# Estimates from a network trained on simulations for materials that may not exist

We ran ML-r2SCAN+rVV10 on ScTh4O4S5 (I-4) and found that its bulk modulus is 121 GPa.